crystal; space group; functional; incompressibility [GPa]
LiMg8Ge4; Pm-3m; ML-DFT-PBEsol; 48.8